These calculated values have been blurred a little, so none is exact

tetragonal stannous oxide, Na(i) diffusion, charge state +1
functional: approximate r2SCAN
migration barrier (within the (0 0 1) plane): 0.65 eV

HfO2 (P21/c), N migration by the interstitial mechanism, monoclinic, charge +3
functional: approximate r2SCAN
migration barrier (within the (1 0 0) plane): 1.57 eV

YOF (R-3m), Be migration by the vacancy mechanism, rhombohedral, on Y's site, paired with a vacancy of Y, charge -4
functional: approximate r2SCAN
remark: The guest and the vacancy have formal charges of one sign, so they may repel, and be kept together only by the definition; The lowest form's or the saddle's largest moves, in the smaller cell and then in HSE06, add up to over 0.8 Å, so HSE06's value is less sure
migration barrier (within the (0 0 1) plane): 2.59 eV

rhombohedral lithium tantalate, Ca(i) diffusion, charge state +2
functional: approximate r2SCAN
remark: In r2SCAN the search met a form with two or more host atoms on other elements' sites, 3.2 eV under the path's top
migration barrier (in all three dimensions): 4.62 eV

θ-aluminum oxide, Hf(i) diffusion, charge state +4
functional: approximate r2SCAN
remark: The lowest form distorts the whole of the smaller supercell, so paths through it had only the larger one's lighter search; In r2SCAN a form with the displaced host atom further from the guest, or the host further rearranged, lies up to 0.3 eV below the lowest compact form
migration barrier (along [0 1 0]): 1.67 eV

4H-silicon carbide, Mo(i) diffusion, charge state +1, unpaired electrons: 1
functional: approximate HSE06
migration barrier (within the (0 0 1) plane): 2.73 eV

fluorite-type cobalt disilicide, cobalt-vacancy-assisted migration of cobalt-site magnesium
functional: approximate r2SCAN
migration barrier (in all three dimensions): 3.62 eV

GaP (F-43m), O migration by the interstitial mechanism, zinc-blende, charge 0
functional: approximate r2SCAN
migration barrier (in all three dimensions): 2.02 eV

bixbyite scandia, Mg(i) diffusion, charge state +2
functional: approximate r2SCAN
remark: 1 of the search's elastic bands or relaxations gave no result, which could hide a lower path
migration barrier (in all three dimensions): 1.85 eV

anatase titania, C(i) diffusion, charge state +4
functional: approximate r2SCAN
migration barrier (in all three dimensions): 1.16 eV

fluorite-type calcium fluoride, calcium-vacancy-assisted migration of calcium-site silicon, charge state 0
functional: approximate r2SCAN
migration barrier (in all three dimensions): 1.82 eV

GaAs (gallium(III) arsenide), arsenic-vacancy-assisted migration of arsenic-site tellurium, charge state -2
functional: approximate r2SCAN
migration barrier (in all three dimensions): 2.9 eV

C54 titanium disilicide, titanium-vacancy-assisted migration of titanium-site tantalum
functional: approximate r2SCAN
migration barrier (in all three dimensions): 5.14 eV

Si2N2O (Cmc21), B migration by the interstitial mechanism, orthorhombic, charge +3
functional: approximate r2SCAN
migration barrier (along [0 0 1]): 2.15 eV

β-gallium(III) oxide, C(i) diffusion, charge state +4
functional: approximate r2SCAN
migration barrier (along [0 1 0]): 1.07 eV

AlAs (aluminum arsenide), Cl(i) diffusion, charge state +1
functional: approximate r2SCAN
migration barrier (in all three dimensions): 0.92 eV

ZnSe (zinc(II) selenide), zinc-vacancy-assisted migration of zinc-site copper, charge state -3
functional: approximate r2SCAN
remark: The guest and the vacancy have formal charges of one sign, so they may repel, and be kept together only by the definition
migration barrier (in all three dimensions): 1.59 eV

In2O3 (Ia-3), Cr migration by the interstitial mechanism, bixbyite, charge +3, unpaired electrons: 3
functional: approximate r2SCAN
remark: r2SCAN's barrier changed by -0.30 eV from the smaller supercell to the larger, so it may not be converged in the cell's size
migration barrier (in all three dimensions): 1.71 eV

Ta (Im-3m), C migration by the interstitial mechanism, bcc
functional: approximate r2SCAN
migration barrier (in all three dimensions): 1.78 eV

zinc blende boron nitride, O(i) diffusion, charge state 0
functional: approximate r2SCAN
migration barrier (in all three dimensions): 2.26 eV

zinc blende boron arsenide, N(i) diffusion, charge state -1
functional: approximate r2SCAN
migration barrier (in all three dimensions): 1.13 eV

orthorhombic nickel monosilicide, F(i) diffusion
functional: approximate r2SCAN
migration barrier (along [0 1 0]): 0.15 eV

Nb (niobium metal), niobium-vacancy-assisted migration of niobium-site tungsten
functional: approximate r2SCAN
migration barrier (in all three dimensions): 1.53 eV

orthorhombic yttrium trifluoride, C(i) diffusion, charge state +4
functional: approximate HSE06
migration barrier (along [0 1 0]): 2.17 eV